# ML estimates for materials that may not exist (not simulated directly)

According to ML-r2SCAN+U, monoclinic ordered Ba0.6Ca0.4O [C2] has an enthalpy of formation of -2.9 eV per atom.
According to ML-r2SCAN meta-GGA, a-SiO2 covered by Pt (remark: a learned potential made the glass; this method failed a lab check) has a WF_eff of 5.2 eV.
At the ML-r2SCAN meta-GGA level, rhombohedral HgAs2 [R-3c] shows an estimated VBM–CBM gap of 0.0 eV.
At the ML-r2SCAN meta-GGA level, triclinic H18C16N4O3 [P-1] shows a bulk elastic modulus of 12 GPa.
According to ML-r2SCAN meta-GGA, an isolated Se solute atom in Mo has an impurity solution energy relative to its pure element of 1.5 eV.
According to ML-r2SCAN meta-GGA, crystalline MoMnC2 on amorphous HfO2 (remark: a learned potential made the glass; this method failed a lab check) has a WF_eff of 4.5 eV.
According to ML-r2SCAN+rVV10, monolayer PdSe2 on ZrC(100) has an unrelaxed interfacial cleavage energy of 1.3 J/m2.
At the ML-r2SCAN+rVV10 level, CuPd(110)/C40-structured VSi2(11−21) (remark: this method failed a lab check) shows an ideal work of separation (W_sep) of 3.7 J/m2.